Approximate values from a learned model for possibly hypothetical materials (not calculations)

[ML-DFT-r2SCAN] HfZrIrRu (F-43m): colour CIELAB (L*) = 71.9